Predictions of a model fitted to DFT for real and hypothetical materials:

crystal  space group  functional  predicted least direct gap [eV]
K2Ca2Al4Te8Se  P-421c, no. 114  ML-HSE06  2.33
MoTeO6  P-1, no. 2  ML-vdW-DF3-opt2  1.78